Predictions of a model fitted to DFT for real and hypothetical materials.

tetragonal zinc indium selenide (ZnIn2Se4) in P-42m, no. 111, at 300 K by ML-r2SCAN meta-GGA => median mean free path of heat carriers 63 nm
monoclinic Hg4 Mg3 S9 Zn2 in Cc, no. 9, at 300 K by ML-r2SCAN meta-GGA => median mean free path of heat carriers 13.0 nm
SrAlZnHS2O2 in P21, at 300 K by ML-r2SCAN meta-GGA => median mean free path of heat carriers 33.1 nm
POSe in P21/c, at 300 K by ML-r2SCAN meta-GGA => median mean free path of heat carriers 6.2 nm
orthorhombic Al1 O5 Sc1 Sr2 in Cmc2_1, no. 36, at 300 K by ML-r2SCAN meta-GGA => median mean free path of heat carriers 21.8 nm
cubic Ba2 Nb1 O6 W1 in Fm-3m, no. 225, at 300 K by ML-r²SCAN+U => median mean free path of heat carriers 28.1 nm
Mg2In2Se5 in P-3m1, at 300 K by ML-r²SCAN+rVV10 => median mean free path of heat carriers 25.4 nm
Be6CoN5 in P63/mcm, at 300 K by ML-r2SCAN meta-GGA => median mean free path of heat carriers 50 nm
triclinic Li2 Mn1 Na2 O12 Pd1 Si4 in P-1, no. 2, at 300 K by ML-r²SCAN+U => median mean free path of heat carriers 20.3 nm
rhombohedral As1 Cr2 O6 Sc1 in R3, no. 146, at 300 K by ML-r²SCAN+U => median mean free path of heat carriers 68 nm
hexagonal Ba1 Gd6 O12 Sr2 in P-6, no. 174, at 300 K by ML-r2SCAN meta-GGA => median mean free path of heat carriers 14.0 nm
monoclinic Al4 S8 Zr1 in C2/m, no. 12, at 300 K by ML-r2SCAN meta-GGA => median mean free path of heat carriers 41 nm
monoclinic barium divanadate (Ba2V2O7) in C2/m, no. 12, at 300 K by ML-r2SCAN meta-GGA => median mean free path of heat carriers 4.9 nm
tetragonal Hf1 Mg1 O8 V2 in I-4m2, no. 119, at 300 K by ML-r2SCAN meta-GGA => median mean free path of heat carriers 8.5 nm
monoclinic Ca3 Cr1 Nb1 O10 V2 in C2/c, no. 15, at 300 K by ML-r²SCAN+U => median mean free path of heat carriers 24.5 nm
orthorhombic O1 Se2 Y2 in Immm, no. 71, at 300 K by ML-r²SCAN+rVV10 => median mean free path of heat carriers 23.6 nm
orthorhombic Ag1 La1 S1 Se1 in Pmm2, no. 25, at 300 K by ML-r2SCAN meta-GGA => median mean free path of heat carriers 10.7 nm
monoclinic Cr2 O7 Ti2 in Pc, no. 7, at 300 K by ML-r²SCAN+U => median mean free path of heat carriers 62 nm
monoclinic Ag2 S1 Sc2 Se3 in C2, no. 5, at 300 K by ML-r2SCAN meta-GGA => median mean free path of heat carriers 3.54 nm
orthorhombic Al2 O5 Zr1 in Pnnm, no. 58, at 300 K by ML-r2SCAN meta-GGA => median mean free path of heat carriers 34.1 nm
orthorhombic O12 Pr4 Sc3 Y1 in Pnma, no. 62, at 300 K by ML-r2SCAN meta-GGA => median mean free path of heat carriers 51 nm
Sr8Lu8Se9S3O8 in C2/m, at 300 K by ML-r2SCAN meta-GGA => median mean free path of heat carriers 23.4 nm
cubic Cu3 Nd3 Sb4 in I-43d, no. 220, at 300 K by ML-r2SCAN meta-GGA => median mean free path of heat carriers 28.1 nm
hexagonal O8 Re3 Zn2 in P6_3mc, no. 186, at 300 K by ML-r²SCAN+U => median mean free path of heat carriers 84 nm